Estimates, from a fitted model

For each compound: ML-estimated band gap [eV]; ML-estimated Young's modulus [GPa]; ML-estimated volume per atom [Å³]; ML-estimated formation enthalpy [eV per atom]; ML-estimated bulk modulus B [GPa]
Cs2MnSn3Se8: 1.7 25.4 32.6 -0.76 18.5
Ru0.8Ir0.2O2: 0.48 264 10.52 -1.04 283
Cu3C2Cl3F11: 3.5 27.8 14.63 -1.62 16.7
NaTi2As3O12: 3.1 114 13.27 -2.14 73
Rb0.2K0.8Bi3S5: 1.2 41.8 27.1 -0.54 31.2
Ga0.6Al0.4As: 1.9 108 22.6 -0.51 76
Ba0.6Sr0.4ZrO3: 5.1 226 14.41 -3.67 151
Ge0.8Sn0.2O2: 4.3 306 9.99 -1.96 228
Rb2LuAgCl6: 5.1 27.5 28.9 -2.12 26.1
AsP0.85Ge0.15Ru: 0.73 261 15.70 -0.47 163
RbY3S5: 2.7 68 26.3 -2.28 51
NiTi0.8Rh0.2O3: 2.1 215 10.03 -2.23 189
EuO3: 2.5 108 12.67 -2.19 101
Tb0.9Er0.1I3: 3.2 21.9 41.5 -1.59 16.2
La1.28Y0.72O3 (C2/m, No. 12): 5.3 133 15.76 -3.81 128
Sr0.3Zn0.7Se (F-43m): 2.7 63 24.7 -1.26 49.7